compound; space group; method; static relative permittivity
Fr3CrF6; Fm-3m; ML-r2SCAN+U and HSE06; 7
Y4O2As2S; C2/m; ML-DFT-r2SCAN; 20